crystal & space group & system & theory & ionization potential [eV] \\
\hline
CaB(HPO4)(PO4)·2H2O & P21 & (001) surface & ML-r2SCAN+rVV10 & 7.68 \\